Surrogate-model predictions

At the ML-predicted HSE06 level, Zn on Al's site next to Zr on Al's site in wurtzite AlN in P63mc shows a pair binding energy (positive if bound) for Zn_Al^{-1} + Zr_Al^{+1} → (Zn_Al-Zr_Al)^{0} of 0.67 eV. At the ML-estimated HSE06 level, Si on O's site next to Si on Zr's site in monoclinic ZrO2 in P21/c shows a pair binding energy (positive if bound) for Fermi level at the host's own trapped hole's level of 1.71 eV. According to ML-HSE06, a defect pair of interstitial hydrogen and substitutional silver on the gallium site in wurtzite gallium nitride has a pair binding energy (positive if bound) for Ag_Ga^{-2} + H_i^{+1} → (Ag_Ga-H_i)^{-1} of 2.08 eV. According to ML-estimated HSE06, a defect pair of interstitial manganese and substitutional titanium on the boron site in cubic boron nitride has a pair binding energy (positive if bound) for Ti_B^{0} + Mn_i^{0} → (Ti_B-Mn_i)^{0} of 1.83 eV. According to estimated HSE06, a defect pair of a zinc antisite on the gallium site and substitutional tantalum on the zinc site in monoclinic IGZO (InGaZnO4) in P2/m, #10 (long-range-ordered alloy) has a pair binding energy (positive if bound) for n-type limit, E_F = E_c of 0.54 eV. According to ML-HSE06, O on Si's site next to interstitial vanadium (V, which isn't a vacancy) in diamond cubic Si in Fd-3m has a pair binding energy (positive if bound) for neutral pair from neutral constituents of 2.24 eV. At the ML-predicted HSE06 level, a defect pair of substitutional tantalum on the titanium site and substitutional germanium on the titanium site in anatase titanium dioxide shows a pair binding energy (positive if bound) for Ge_Ti^{0} + Ta_Ti^{+1} → (Ge_Ti-Ta_Ti)^{+1} of 0.02 eV. According to surrogate HSE06, a defect pair of substitutional boron on the zinc site and substitutional silver on the zinc site in B4 zinc oxide has a pair binding energy (positive if bound) for Ag_Zn^{0} + B_Zn^{+1} → (Ag_Zn-B_Zn)^{+1} of 0.49 eV. According to estimated HSE06, a defect pair of substitutional sulfur on the oxygen site and substitutional fluorine on the oxygen site in low quartz (silica) has a pair binding energy (positive if bound) for neutral pair from neutral constituents of 0.53 eV. At the surrogate HSE06 level, C on O's site next to interstitial Co in HfO2 in Pca21 shows a pair binding energy (positive if bound) for C_O^{+2} + Co_i^{+1} → (C_O-Co_i)^{+3} of 0.84 eV. According to ML-predicted HSE06, a defect pair of interstitial copper and substitutional molybdenum on the copper site in cubic cuprous oxide (Cu2O) in Pn-3m, #224 has a pair binding energy (positive if bound) for neutral pair from neutral constituents of 1.14 eV. At the ML-HSE06 level, a defect pair of substitutional sulfur on the oxygen site and substitutional copper on the gallium site in monoclinic gallium oxide shows a pair binding energy (positive if bound) for neutral pair from neutral constituents of 1.43 eV. According to ML-predicted HSE06, Al on Mg's site next to Fe on Mg's site in MgO in Fm-3m has a pair binding energy (positive if bound) for p-type limit, E_F = E_v of -0.72 eV. According to ML-HSE06, Ni on C's site next to P on C's site in C in Fd-3m has a pair binding energy (positive if bound) for Ni_C^{-1} + P_C^{+1} → (Ni_C-P_C)^{0} of 1.14 eV. At the ML-estimated HSE06 level, a defect pair of interstitial potassium and substitutional sodium on the aluminum site in rhombohedral perovskite lanthanum aluminate shows a pair binding energy (positive if bound) for p-type limit, E_F = E_v of -0.02 eV. At the ML-predicted HSE06 level, a defect pair of substitutional carbon on the oxygen site and substitutional barium on the germanium site in rutile germanium dioxide shows a pair binding energy (positive if bound) for Ba_Ge^{0} + C_O^{+4} → (Ba_Ge-C_O)^{+4} of 5.33 eV.